Surrogate-model predictions

According to ML-estimated r²SCAN+rVV10, Fm-3m Rh(110) on Pnma LaInO3(110) (remark: this method failed a lab check: work of separation) has a work of separation per unit area of 1.95 J/m2.

According to ML-estimated r²SCAN+rVV10, a rhombohedral SrSn2As2(0001)/rhombohedral Sb2TeSe2(0001) stack (remark: this method failed a lab check: work of separation) has a work of separation per unit area of 0.4 J/m2.